Estimated by a model fitted to DFT

* chalcopyrite MgGeP₂ (001)/cubic CaSe (100): ML-predicted r2SCAN+rVV10 separation work 0.61 J/m^2
* tetragonal TaO₂ (100)/cubic Ba₃SnO (111): ML-predicted r2SCAN+rVV10 separation work 1.32 J/m^2
* cubic MgAg (100)/tetragonal MgF₂ (101): ML-predicted r2SCAN+rVV10 (remark: this method failed a lab check: work of separation) separation work 0.64 J/m^2
* tetragonal Hf₅Te₄ (100)/hexagonal LaCu₂ (101̄0): ML-predicted r2SCAN+rVV10 separation work 1.23 J/m^2